Estimated by a model fitted to DFT

{"formula": "I-4 Cu2ZnGeTe4(001) on R-3m NaErS2(10-14)", "xc": "estimated r2SCAN+rVV10", "work of separation per unit area [J m⁻²]": 0.54}
{"formula": "film of NbAs(103) (I4_1md) on InF3(10-11) (R-3c)", "xc": "estimated r2SCAN+rVV10", "remark": "this method failed a lab check: work of separation", "work of separation per unit area [J m⁻²]": 1.16}